NdMoReO8 (P2_1/c)
functional: ML-r2SCAN, quasi-harmonic to first order
mean linear thermal expansion at 300 K by r2SCAN: 11.4 10⁻⁶/K